Estimates, from a fitted model

For each compound: ML-estimated band-gap energy [eV]; ML-estimated thermal conductivity λ [W/(m K)]
KO6S2Sc 5.55 2.26
Br4.76Cl1.24Cs2Sn 3.30 0.53
Cs3Bi0.16Sb1.84Br9 2.48 0.289
K3V3Bi2O11.4S0.6 2.25 1.13
Cs2Hg3S8Sn2 2.60 0.489
SnCl4 4.64 1.25
Mn0.7Zn0.3SiN2 3.71 7.8
Ho4S12Si3 3.03 1.52